* NiP on ZnTe(001): ML-r2SCAN with HSE06 band edges (remark: this method failed a lab check) Schottky barrier to the conduction band 1.32 eV
* La8Y12Si5Te20 in I4/m: ML-r²SCAN bulk elastic modulus 52 GPa
* CsRbMnGeO3 in C2/c, Ga interstitial: an ML model of the study of a defect (r2SCAN, against HSE06's band edges) (remark: further charges may be stable) defect formation energy (DFE) with EF at the center of the band gap, under defect-favoring growth conditions 2.96 eV
* K2Ca2ZrGe2O9 in R3: ML-r²SCAN electron effective mass 0.51 m_0
* PtP2(100)/Si(100), coincidence cell 2: ML-r2SCAN+rVV10 (remark: this method failed a lab check) work of separation 2.41 J m-2
* Er6Hf2B3W6N11 in Cmcm: ML-r²SCAN (remark: without LO-TO splitting) highest Γ-point phonon frequency 893 1/cm
* CdZnS2 in Cm: ML-r²SCAN (remark: without LO-TO splitting) highest Γ-point phonon frequency 315 1/cm
* AgVO3 in Cm, Cl on O's site: ML-HSE (remark: further charges may be stable) transition level ε(+1/0) measured from the VBM 1.09 eV
* Ca2CoWO6 in R3: ML-HSE estimated energy band gap 3.45 eV
* V3Ge on a CdTe(110) substrate: ML-r²SCAN areal energy density of the interface 1.23 J m-2
* film of Pd(001) on TaN-terminated ε-TaN-structured TaN(0001): ML-r2SCAN+rVV10 (remark: this method failed a lab check) work of separation 2.70 J m-2
* Hf in P6/mmm, Pd in dilute solid solution: ML-r²SCAN solution energy E_sol (elemental solute reference) -0.34 eV
* In7GaSe8 in R3m, (11-20) surface: ML-RPBE RPBE Ead(CO) -0.20 eV
* Pd19Tl5 in I4/m: ML-r²SCAN formation energy from the elements -0.19 eV/atom
* ML phosphorene in contact with Al(100): ML-r2SCAN+rVV10 with HSE06 band edges (remark: this method failed a lab check) Schottky barrier to the conduction band 0.45 eV
* CaBiO(CO3)Cl in Pcca: ML-r²SCAN electron effective mass 0.68 m_0
* TlSbI6 in R-3m: ML-r2SCAN+rVV10 shear modulus of elasticity 6.0 GPa
* amorphous Ta51Si41Ti8 oxide: an ML model of a learned potential dens. 4.65 g cm⁻³
* Hg0.125Cd0.875S/In0.8125Ga0.1875P heterostructure, pseudomorphic on Al0.0625Ga0.9375Sb(001): ML-HSE06 + spin-orbit coupling (remark: this method failed a lab check) conduction band step from Hg0.125Cd0.875S to In0.8125Ga0.1875P 0.20 eV
* Ga7AlAs8 in F-43m, As-on-Al antisite defect, defect formation energy minimized over growth conditions: ML-r2SCAN with HSE06 band edges (remark: further charges may be stable) E_form (EF at midgap) 1.50 eV
* La2O3 in Ia-3, vacancy-mediated La self-diffusion, ion charge: 3, path: the easiest: ML-r2SCAN on a learned potential's paths activation energy for migration 2.15 eV
* YNi3 on AlAs(001): ML-r²SCAN areal energy density of the interface 0.04 J m-2
* NdPO4(001)/hexagonal GaN(11-20): ML-r2SCAN+rVV10 (remark: this method failed a lab check) work of separation 1.03 J m-2
* LiBCl4 in P-3: ML-r2SCAN+rVV10 hole effective mass 5.1 m_0
* a-Si0.9Ca0.1O0.518N0.921: ML-r2SCAN with HSE06's shift (remark: a learned potential made the glass; this method failed a lab check) estimated Tauc gap 4.91 eV
* ZnAl2S4 in R32: ML-r2SCAN and r2SCAN+rVV10 high-frequency dielectric constant 4.48
* Ba3NiSb2O9(001) slab in C2/c, from the bulk band edges: ML-HSE ionization energy 5.91 eV
* CaY2Sn2 in P4/mbm: ML-r²SCAN bulk elastic modulus 59 GPa
* Zr7Ni8Sn4Sb4 in P1: ML-r2SCAN+rVV10 bulk elastic modulus 132 GPa
* SrZn2O3 in Immm, interstitial H, in the growth that favours it most: ML-r2SCAN with HSE06 band edges (remark: further charges may be stable) E_form (EF at midgap) 0.67 eV
* TiIr on a 4H-SiC(000-1) substrate: ML-r2SCAN with HSE06 band edges (remark: this method failed a lab check) Schottky barrier to the conduction band 1.17 eV
* a-(SnO2)0.86(TeO2)0.08(WO3)0.06: ML-r²SCAN (remark: a learned potential made the glass) static relative permittivity εr 15.0